The (101) facet of Rh<sub>2</sub>PtGe<sub>3</sub> (Pnma) was studied in ML-r2SCAN meta-GGA, where its E<sub>surf</sub> equals 1.46 J/m².
Within ML-r2SCAN meta-GGA, the interface between Ta<sub>2</sub>AlC and SiGe (110) is found to have a specific interfacial energy of 0.65 J/m².
Al replacing Sn in thoreaulite (SnTa<sub>2</sub>O<sub>6</sub>) (in the growth limit that most favours this defect) was studied in ML-r²SCAN with HSE06 band edges (remark: further charges may be stable), where its defect formation enthalpy with the Fermi energy at midgap equals 1.82 eV.
Within ML-r2SCAN meta-GGA, Ni<sub>2</sub>SiO<sub>4</sub> (I4<sub>1</sub>/amd) is found to have a mean linear CTE at 300 K of 6.2 ppm/°C.
K<sub>2</sub>Mo<sub>3</sub>OSe<sub>6</sub> (P-62m) was studied in ML-HSE06 hybrid DFT, where its estimated VBM–CBM gap equals 1.59 eV.
a Si<sub>0.5</sub>Ge<sub>0.5</sub>/GaAs<sub>0.8125</sub>P<sub>0.1875</sub> heterostructure, coherently strained to (001)-oriented Si was studied in ML-HSE06 + SOC (remark: this method failed a lab check), where its conduction band offset of GaAs<sub>0.8125</sub>P<sub>0.1875</sub> with respect to Si<sub>0.5</sub>Ge<sub>0.5</sub> equals 0.25 eV.
monolayer SnS on a TiSe<sub>2</sub> electrode was studied in ML-r²SCAN+rVV10 with HSE06 band edges (remark: this method failed a lab check), where its Schottky barrier height for electrons equals 1.88 eV.
Within ML-r²SCAN+rVV10, amorphous In18Te72Si10 (remark: a learned potential made the glass) is found to have a ΔE<sub>f</sub> of -0.11 eV per atom.
Within ML-HSE06 + SOC, an In<sub>0.5625</sub>Ga<sub>0.4375</sub>As/GaAs<sub>0.6875</sub>Sb<sub>0.3125</sub> heterostructure, coherently strained to (001)-oriented InAs (remark: this method failed a lab check) is found to have a conduction band offset of GaAs<sub>0.6875</sub>Sb<sub>0.3125</sub> with respect to In<sub>0.5625</sub>Ga<sub>0.4375</sub>As of 0.25 eV.
the interface between PdGe and Ga<sub>2</sub>AsP (001) was studied in ML-r²SCAN with HSE06 band edges (remark: this method failed a lab check), where its Schottky barrier height for electrons equals 1.20 eV.
Within ML-r²SCAN with HSE06 band edges, In on Ca's site in Ca3In2Ge3O12 (Ia-3d) (in the growth that favours it most) (remark: further charges may be stable) is found to have a defect formation enthalpy with the Fermi energy at midgap of -0.26 eV.
Within ML-HSE06 + SOC, In0.375Ga0.625As0.875Sb0.125/GaAs0.3125Sb0.6875 on InP(001) (remark: this method failed a lab check) is found to have a conduction band offset of GaAs<sub>0.3125</sub>Sb<sub>0.6875</sub> with respect to In<sub>0.375</sub>Ga<sub>0.625</sub>As<sub>0.875</sub>Sb<sub>0.125</sub> of 0.54 eV.
the interface between MoB and Ge (111) was studied in ML-r2SCAN meta-GGA, where its specific interfacial energy equals 1.71 J/m².
Pt (111) deposited on YF<sub>3</sub> (001) was studied in ML-r²SCAN+rVV10 with HSE06 band edges, where its Schottky barrier height for electrons equals 5.49 eV.
MgZn<sub>7</sub>Cu<sub>4</sub>O<sub>12</sub> (Pbca) was studied in ML-r2SCAN meta-GGA, where its B<sub>0</sub> equals 153 GPa.
Mn<sub>2</sub>AgAl (Fm-3m) was studied in ML-r²SCAN+rVV10, where its E<sub>f</sub> equals -0.09 eV per atom.
Within ML-r2SCAN meta-GGA, Ga<sub>24</sub>TiSi<sub>7</sub>C<sub>8</sub>N<sub>24</sub> (Cm) is found to have an electron effective mass of 0.37 m_0.
HfNb2O7 (P21) was studied in ML-r2SCAN meta-GGA, where its modulus of rigidity (G) equals 60 GPa.
a BaHf<sub>0.75</sub>Ti<sub>0.25</sub>O<sub>3</sub>/PbHf<sub>0.5</sub>Ti<sub>0.5</sub>O<sub>3</sub> heterostructure, coherently strained to (001)-oriented KSbO<sub>3</sub> was studied in an ML model of a dielectric-dependent hybrid + SOC (remark: this method failed a lab check), where its valence band offset of BaHf<sub>0.75</sub>Ti<sub>0.25</sub>O<sub>3</sub> with respect to PbHf<sub>0.5</sub>Ti<sub>0.5</sub>O<sub>3</sub> equals -1.17 eV.
Ti<sub>6</sub>V<sub>2</sub>Ga<sub>13</sub>Ni<sub>15</sub> (Pbam) was studied in ML-r2SCAN meta-GGA, where its E<sub>f</sub> equals -0.48 eV per atom.
C replacing S in TlAsS (Pca2<sub>1</sub>) was studied in ML-r²SCAN+rVV10 with HSE06 band edges (remark: further charges may be stable), where its ε(0/-1) − E<sub>v</sub> equals 0.56 eV.
A F vacancy in YPtF<sub>7</sub> (P2<sub>1</sub>/c) was studied in ML-HSE06 hybrid DFT (remark: further charges may be stable), where its ε(0/-1) − E<sub>v</sub> equals 3.84 eV.
Within ML-r2SCAN meta-GGA, the (001) facet of Ac<sub>4</sub>Pu<sub>2</sub>Sn<sub>3</sub>Ge<sub>3</sub> (P2<sub>1</sub>) is found to have an E<sub>surf</sub> of 0.79 J/m².
Within ML-HSE06 hybrid DFT, Cs<sub>2</sub>GeW<sub>3</sub>O<sub>12</sub> (C2) (remark: without LO-TO splitting) is found to have a top zone-centre optical mode of 999 1/cm.
P replacing S in Ho<sub>2</sub>HfPt<sub>7</sub>S<sub>19</sub> (P-1) (in the growth limit that most favours this defect) was studied in ML-r²SCAN with HSE06 band edges (remark: further charges may be stable), where its defect formation enthalpy with the Fermi energy at midgap equals 1.68 eV.
amorphous In66Ga20Sn14 oxide was studied in ML-r²SCAN+rVV10 (remark: a learned potential made the glass), where its ΔE<sub>f</sub> equals -1.81 eV per atom.
Ti<sub>9</sub>O<sub>2</sub>N<sub>8</sub> (R-3m) was studied in ML-r²SCAN+U, where its estimated VBM–CBM gap equals 0.00 eV.
Within ML-r2SCAN meta-GGA, CaSc4Si2 (P4/nmm) is found to have an E<sub>f</sub> of -0.52 eV per atom.
Within ML-r²SCAN+rVV10, amorphous Ga19As14Se67 (remark: a learned potential made the glass) is found to have a mass density (ρ) of 4.51 g cm⁻³.
Within ML-r²SCAN+U+rVV10, Cs<sub>3</sub>MnBr<sub>5</sub> (I4/mcm) (remark: without LO-TO splitting) is found to have a top zone-centre optical mode of 237 1/cm.
Within ML-r2SCAN meta-GGA, the (110) surface of La4MgSc2In3 (P4/mbm) is found to have a work function of 3.15 eV.
Within ML-HSE06 hybrid DFT, O on the Sn site in Mg<sub>3</sub>SnO (Pm-3m) (remark: further charges may be stable) is found to have an ε(+1/0) − E<sub>v</sub> of 0.26 eV.